{"formula": "F-43m ScPdSb(100) on I-42d CuGaS2(110)", "xc": "ML-r²SCAN+rVV10 with HSE06 band edges", "barrier height for holes going from ScPdSb to CuGaS2 [eV]": 1.20}
{"formula": "stack of two SiTe2 monolayers", "xc": "ML-r²SCAN+rVV10", "remark": "this method failed a lab check", "W_sep [J m-2]": 0.296}
{"formula": "rubidium thulium oxide RbTmO2", "sg": "R-3m, no. 166", "case": "substitutional Ga on the Tm site", "xc": "ML-r²SCAN with HSE06 band edges", "remark": "further charges may be stable; 4f levels left out", "trap level Et − Ev (0/-) [eV]": 4.62}
{"formula": "crystalline W3Ru/SiO2 gate stack", "xc": "ML-r²SCAN", "remark": "a learned potential made the glass", "unrelaxed work of separation [J m-2]": 1.66}